Formula, Symmetry, System, Method, Remark, Result
amorphous Ge17Te69S14, -, -, ML-r2SCAN with HSE06's shift, a learned potential made the glass; this method failed a lab check, predicted optical band gap (Tauc) 0.7 eV
Pd4PtW, P2/m, -, ML-DFT (r2SCAN), -, E_f -0.1 eV/atom
OSSr2(11-28) slab, P63/mmc, -, ML-DFT (r2SCAN), -, surface energy γ 0.8 J/m^2
Ba4F17Y3, R-3, -, ML-hybrid DFT (HSE06), -, predicted band gap 9.3 eV
α-Cr, -, dilute limit of Mg doping, ML-DFT (r2SCAN), -, solution energy relative to the elemental solute 1.3 eV
amorphous Si43Mg34Al23 oxide, -, -, an ML model of a learned potential, -, ρ 2.6 g/cm³
Ge3WSe7O, P1, -, ML-r2SCAN+rVV10, -, electron effective mass 0.9 m_e
GeSi3Ta2, Pmmn, -, ML-DFT (r2SCAN), -, orientation-averaged linear expansion coefficient α(300 K) 7 ×10⁻⁶ K⁻¹
P6/mmm BaAg5(0001) on P42/mnm NiF2(110), -, -, ML-r2SCAN+rVV10, this method failed a lab check, work of separation per unit area 1.1 J/m^2
tetragonal LaNbO4, -, substitutional fluorine impurity at the oxygen site (F_O), ML-r2SCAN with HSE06 band edges, further charges may be stable, acceptor ionization energy (0/−1) 5.1 eV
FMn4O16Tl5Y4, P63, -, ML-DFT (r2SCAN), -, ion-clamped dielectric constant 5.0
CoF6V2, P42/mnm, -, ML-hybrid DFT (HSE06), -, predicted band gap 2.8 eV
Sr4As2O(101) [I4/mmm] with a LuNiSb(110) [F-43m] overlayer, -, -, ML-r2SCAN+rVV10, this method failed a lab check, work of separation per unit area 1.3 J/m^2
ZrTe2/1L-InSe junction, -, -, ML-r2SCAN+rVV10 with HSE06 band edges, this method failed a lab check, Schottky barrier height for electrons 0.9 eV
CuPtTb2(100) slab, P21/m, -, ML-DFT (r2SCAN), -, WF 2.9 eV
Mg impurity in Mo at T = 800 K, -, -, ML-DFT (r2SCAN), -, ΔG_seg (bulk → GB) -0.5 eV
CuKS2, C2/c, -, ML-r2SCAN+rVV10, without LO-TO splitting, ω_max(Γ) 402 cm^-1
KLiNaP7, P-1, -, ML-r2SCAN+rVV10, -, orientation-averaged linear expansion coefficient α(300 K) 26 ×10⁻⁶ K⁻¹
amorphous Co61B23Si16, -, -, ML-DFT (r2SCAN), a learned potential made the glass; the modulus is about 15% above a fully relaxed glass's, Young modulus 200 GPa
MnV5, C2/m, "vanadium vacancy diffusion, path: the easiest", ML-r2SCAN on a learned potential's paths, -, diffusion barrier 0.7 eV
AgRb3S2, R-3c, -, ML-r2SCAN+rVV10, -, m_h* 9 m_e
Zr3Tc in contact with a-Al2O3, -, -, ML-DFT (r2SCAN), a learned potential made the glass; this method failed a lab check, effective metal work function 3.7 eV
"VZn3 on Si(110), with segregated W", -, -, ML-DFT (r2SCAN), -, interface energy 0.8 J/m^2
GeK2Se3, Cmc21, "neutral vacancy on the potassium sublattice (V_K), K-rich", ML-r2SCAN+rVV10, -, defect formation energy 3.6 eV